## a-Se$_{47}$Ge$_{39}$Sb$_{14}$
ML-r2SCAN with HSE06's shift results
remark: a learned potential made the glass; this method failed a lab check
predicted E$_g$ (Tauc): 0.74 eV